Surrogate-model predictions

{"compound": "gallium nitride", "system": "defect pair of interstitial Ga and interstitial H", "method": "surrogate HSE", "remark": "shallow levels aren't counted", "trap level E_t − E_v (2+/0) [eV]": 2.55}
{"compound": "CuAu-type In0.5Ga0.5As", "system": "defect pair of a Mo-for-In substitution and a Sn-for-Ga substitution, ordered alloy", "method": "estimated HSE", "remark": "shallow levels aren't counted", "trap level E_t − E_v (2+/+) [eV]": 0.35}
{"compound": "β-gallium oxide", "space_group": "C2/m, monoclinic", "system": "defect pair of a Mn-for-Ga substitution and interstitial O", "method": "ML-predicted HSE", "remark": "shallow levels aren't counted", "trap level E_t − E_v (-/2-) [eV]": 3.51}
{"compound": "α-Al2O3", "space_group": "R-3c", "system": "S on O's site next to Zn on Al's site", "method": "ML-predicted HSE", "remark": "shallow levels aren't counted", "trap level E_t − E_v (+/0) [eV]": 2.07}
{"compound": "monoclinic HfO2", "space_group": "P21/c", "system": "Cd on Hf's site next to Nb on Hf's site", "method": "estimated HSE", "remark": "shallow levels aren't counted", "trap level E_t − E_v (0/-) [eV]": 0.93}
{"compound": "IGZO", "space_group": "P2/m, monoclinic", "system": "defect pair of a Ca-for-In substitution and a W-for-Zn substitution, ordered alloy", "method": "ML-estimated HSE", "remark": "shallow levels aren't counted", "trap level E_t − E_v (+/0) [eV]": 2.97}
{"compound": "4H-silicon carbide", "space_group": "P63mc, hexagonal", "system": "defect pair of a La-for-C substitution and a Mg-for-Si substitution", "method": "surrogate HSE", "remark": "shallow levels aren't counted", "trap level E_t − E_v (3+/2+) [eV]": 0.28}
{"compound": "rhombohedral lanthanum aluminate", "space_group": "R-3c, rhombohedral", "system": "defect pair of an As-for-Al substitution and a Zn-for-Al substitution", "method": "ML-estimated HSE", "remark": "shallow levels aren't counted", "trap level E_t − E_v (-/3-) [eV]": 4.9}